formula & symmetry & case & theory & remark & result \\
\hline
InCaF6 & Cmc21 & - & ML-HSE06 & - & electronic dielectric constant 2.31 \\
Sc5O3 & P63/mcm & - & ML-r2SCAN+rVV10 & - & bulk modulus 134 GPa \\
W3Ni/a-Al2O3 interface & - & - & ML-r²SCAN & a learned potential made the glass; this method failed a lab check & effective workfunction Φ_eff 4.14 eV \\
amorphous Mg0.65La0.29Si0.06O1.21 & - & - & ML-r²SCAN & a learned potential made the glass & predicted Eg (with band tails) 3.71 eV \\
PuScNa2S4 & P2/m & at 300 K & ML-r2SCAN+rVV10 & - & κ_lat without phonon-isotope scattering 3.6 W/m·K \\
amorphous Si0.64La0.19Y0.1Ti0.07O1.86 & - & - & an ML model of a learned potential & - & density (d) 3.42 g/cc \\
Pu2CuAgO8(010) surface & P-1 & - & ML-r²SCAN & - & γ_surf 0.45 J/m^2 \\
IrBi5Se2S5 & I41/a & - & an ML model of an optimally tuned hybrid with spin-orbit coupling & - & predicted VBM–CBM gap 0.52 eV \\
F-43m ZrCoBi(110) on P4/nmm LaCuOS(001) & - & - & ML-r2SCAN+rVV10 with HSE06 band edges & - & valence band offset (ZrCoBi relative to LaCuOS) 0.57 eV \\
PdNi3Co3ZnZr10 & I-42m & - & ML-PBEsol & - & electrical resistivity at 300 K 175 uOhm cm \\
largely disordered NiZr/a-Al2O3 interface, interfacial oxygen 7 nm⁻² & - & - & ML-r²SCAN & a learned potential made the glass & unrelaxed Wad 3.10 J/m^2 \\
tetragonal HgCdTe2(100) [zincblende (110)] with a tetragonal MoO2(100) overlayer & - & - & ML-r2SCAN+rVV10 with HSE06 band edges & this method failed a lab check & n-type SBH 0.21 eV \\
USrCsBr6 & P-31c & - & ML-r2SCAN+rVV10 and PBEsol+U & - & static dielectric constant 5.83 \\
Hf2LuON3 & Cmcm & - & ML-r²SCAN & - & electron effective mass 0.41 m0 \\
β-Ga2O3(100) contacted by ZrGe2 & - & - & ML-r2SCAN with HSE06 band edges & this method failed a lab check & n-type SBH 0.22 eV \\
Zr8C2N & C2/m & - & ML-r²SCAN & - & shear modulus 64 GPa \\
Nb6TaTi(115) surface & Amm2 & - & ML-r²SCAN & - & WF 4.57 eV \\
Ni5TiGe(113) surface & P4/mmm & - & ML-r²SCAN & - & WF 4.84 eV \\
Zn2CdMg2Se5 & I-4m2 & - & ML-r2SCAN+rVV10 & without LO-TO splitting & highest optical phonon frequency at Γ 326 1/cm \\
crystalline Zr3HfN4/a-Al2O3 interface, interfacial oxygen 2 nm⁻² & - & - & ML-r²SCAN & a learned potential made the glass; this method failed a lab check & effective workfunction Φ_eff 3.76 eV \\
Bi8TiF6 & P1 & - & ML-r²SCAN & - & electron effective mass 0.63 m0 \\
Zn(0001) on Nb2O5(100) (B-type pentoxide structure) & - & - & ML-r2SCAN+rVV10 with HSE06 band edges & - & n-type SBH 0.30 eV \\
tetragonal Ga2AsP(001) [zincblende (100)]/SnBr4(001) (I4/mmm), fit 2 & - & - & ML-r2SCAN+rVV10 with HSE06 band edges & - & valence band offset (Ga2AsP relative to SnBr4) 2.43 eV \\
CaSnO3–NaNbO3 heterointerface grown on SrTiO3(001) & - & - & an ML model of a dielectric-dependent hybrid + SOC & this method failed a lab check & conduction band offset (NaNbO3 relative to CaSnO3) -1.12 eV \\
Ag28Os8Ga8Si3 & P2 & - & ML-HSE06 & - & predicted VBM–CBM gap 0.00 eV \\
SrGeTeO6 & P312 & temperature: 300 & ML-r²SCAN & - & κL (avg., isotopically pure, 300 K, r2SCAN-BTE) 10.3 W/m·K \\
B4N & R-3m & B vacancy & ML-r2SCAN with HSE06 band edges & further charges may be stable & acceptor ionization energy (0/-1) 1.24 eV \\
LaOCl(01-12) surface & R-3m & from the bulk band edges & ML-r²SCAN & - & IP 6.68 eV \\
In0.5Al0.3125Ga0.1875As/AlAs0.5625Sb0.4375 on GaAs(001) & - & - & ML-HSE06 + SOC & this method failed a lab check & conduction band offset (AlAs0.5625Sb0.4375 relative to In0.5Al0.3125Ga0.1875As) 0.15 eV \\
BiTiSbO2 & I4/mmm & - & ML-HSE06 & - & predicted VBM–CBM gap 0.00 eV \\
CdMg3Ba2F12(-111) surface & P-1 & from the bulk band edges & ML-r²SCAN & - & IP 8.44 eV \\
Co5Ge7 & I4mm & - & ML-r²SCAN & - & bulk modulus 153 GPa \\